Estimates, from a fitted model

# ML-estimated microhardness [GPa]
Ce0.1Gd0.9 | 0.73
AlB2Co2 | 10
AgDyS3Sr (space group Pnma, no. 62) | 2.2
OV2 | 9
Zr0.39Nb0.61B2 | 22
HoPt3Si | 6.1
AlRb3Se3 | 0.8
ORe2 | 13